Surrogate-model predictions

According to ML-estimated r²SCAN+rVV10, V8N(100) (P42/mnm) on top of strontium zirconate (010) (Pnma) (remark: this method failed a lab check: work of separation) has a work of separation of 2.37 J/m².
At the ML-estimated r²SCAN+rVV10 level, P-62m TaN(10-10) on R-3m TlErS2(0001) (remark: this method failed a lab check: work of separation) shows a work of separation of 1.02 J/m².
According to ML-estimated r²SCAN+rVV10, tantalum disulfide (0001) (P63/mmc) on top of SrAgP(0001) (P63/mmc) (remark: this method failed a lab check: work of separation) has a work of separation of 1.33 J/m².
At the ML-estimated r²SCAN+rVV10 level, hafnium(0001) (P63/mmc) on top of chromium tetraboride (100) (Pnnm) shows a work of separation of 5.93 J/m².
According to ML-estimated r²SCAN+rVV10, palladium silicide (11-21) (P-62m) on top of TiRu(110) (Pm-3m) has a work of separation of 3.93 J/m².
According to ML-estimated r²SCAN+rVV10, Co2MnSi(111) (Fm-3m) on top of titanium disilicide (010) (Cmcm) has a work of separation of 4.47 J/m².
According to ML-estimated r²SCAN+rVV10, bismuth oxyiodide (001) (P4/nmm) on top of MgSe2(100) (Pa-3) has a work of separation of 0.2 J/m².
According to ML-estimated r²SCAN+rVV10, ytterbium disilicide (11-20) (P6/mmm) on top of silver bromide (100) (Fm-3m) (remark: this method failed a lab check: work of separation) has a work of separation of 1.05 J/m².
According to ML-estimated r²SCAN+rVV10, CaSnF6(01-12) (R-3) on top of cuprous oxide (111) (Pn-3m) has a work of separation of 0.7 J/m².
At the ML-estimated r²SCAN+rVV10 level, nickel monoaluminide (110) (Pm-3m) on top of LaAsTe(101) (Pnma) (remark: this method failed a lab check: work of separation) shows a work of separation of 0.87 J/m².
At the ML-estimated r²SCAN+rVV10 level, titanium trialuminide (001) (I4/mmm) on top of Co2MnSn(100) (Fm-3m) shows a work of separation of 4.59 J/m².
At the ML-estimated r²SCAN+rVV10 level, zirconium trisulfide (001) (P21/m) on top of antimony telluride (0001) (R-3m) shows a work of separation of 0.28 J/m².